Estimates, from a fitted model

# ML-estimated energy of formation [eV/atom]; ML-estimated shear modulus μ [GPa]
Bi₂Cu₂S₅ = -0.32 22
FeV₂Cl₁₃ = -1.09 6.9
BiSeCl = -0.67 13
ErH₅Na₂ = -0.43 28
Y4CrGa12 = -0.55 50
IOF = -0.79 13
Mo₀.₅Pt₁.₅ = -0.22 120
Bi₂Ag₂AlK₄Cl₁₅ = -1.52 7.4
GaLa = -0.66 31
CeOF [P4/nmm] = -4.14 53
BrF = -0.58 6.0
Sr₁₆Se₇ = -1.46 14
Cr₀.₂₁Au₄.₇₉ = 0.01 29
Fe₂O₄Pd = -1.42 56
AlNa₃N₂ = -0.61 37
Zr2MnFe2O9 = -2.63 80
Rh₃Bi₂O₂ = -0.64 40
PtMn5 = -0.22 76
BiAgO₂ = -0.85 20
Pt₂Sm₂S₇ = -1.28 38
CrCa5O8 = -2.95 49
YP₃ = -0.89 44
Cd₂SbCl₉ = -1.11 7.7
BiCu₂ = 0.07 32